Estimates for ideal, clean interfaces

ML-predicted r2SCAN+rVV10 predicts that Pm-3n V3Sb(111) on R-3m Ge4As2Te7(0001) (remark: this method failed a lab check: work of separation) has a W<sub>sep</sub> of 2.76 J/m².
ML-predicted r2SCAN+rVV10 predicts that the Ti<sub>3</sub>O (0001)/LaPd<sub>3</sub> (111) interface has a W<sub>sep</sub> of 3.78 J/m².
ML-predicted r2SCAN+rVV10 gives the Pd (100)/Na<sub>2</sub>S<sub>5</sub> (011) interface (remark: this method failed a lab check: work of separation) a W<sub>sep</sub> of 1.57 J/m².
ML-predicted r2SCAN+rVV10 gives the ZrW<sub>2</sub> (100)/Sr<sub>2</sub>B<sub>2</sub>O<sub>5</sub> (001) interface (remark: this method failed a lab check: work of separation) a W<sub>sep</sub> of 1.6 J/m².